Estimates, from a fitted model

For each compound: ML-estimated fundamental band gap [eV]; ML-estimated highest zone-centre phonon frequency [cm^-1]
Eu₀.₉₄Er₀.₀₆CuMo₂O₈ 2.18 920
K₀.₄Na₁.₆ReH₉ 5.37 2000
BaBi₀.₆La₁.₄BeO₅ 3.47 830
V₁.₉As₀.₁SiO₄ 1.69 920
Cs2AgBiBr5.62I0.38 2.19 180
Ba₂NdGaO₅ 4.72 680
Zn₀.₃Cd₀.₇Se 1.92 210
In₂MoO₆ 3.00 850
Ba₃InTe₄Cl₀.₉₅I₀.₀₅ 2.08 220
Ba2In2S3O2 2.82 590
CePSe 0.80 330
CeAl₃P₁₁ 0.99 510
Ca₀.₀₂Cu₀.₉₈O 1.31 570
Li₂TiTe₀.₂W₀.₈O₆ 3.41 880
Mg0.3Zn0.7Ga2O4 4.63 730
CoCuSe₂ 0.29 280
Ba₄Al₆SeO₁₆ (I-4m2) 5.37 980
Cs₁₀Cu₄Sn₄S₁₇ 2.06 380
Zn₂P₀.₉As₀.₁N₃ (Cmc2₁) 3.71 1000
EuAl₂ZnSe₅ 2.63 380
Rb₂SnBr₅.₅₈I₀.₄₂ (Fm-3m) 2.38 220
Yb₂ZnCu₂C₂S₂ 1.14 790
CeMnO4 1.99 680
Zn₀.₄Ga₀.₆Sb₀.₈Te₀.₂ 0.91 230